Machine-learning estimates, not calculations

At the ML-estimated r2SCAN+rVV10 level, Fm-3m PaN(111) on P42/mnm MgH2(100) (remark: this method failed a lab check: work of separation) shows a work of separation of 2.01 J/m².
According to ML-estimated r2SCAN+rVV10, P63/mmc CuS(0001) on Pbam Y4C5(010) has a work of separation of 3.96 J/m².
At the ML-estimated r2SCAN+rVV10 level, the cubic Ni3Si(100)/cubic BN(100) interface (remark: this method failed a lab check: work of separation) shows a work of separation of 3.94 J/m².
At the ML-estimated r2SCAN+rVV10 level, the cubic ScAl3(110)/orthorhombic FeB(001) interface shows a work of separation of 3.04 J/m².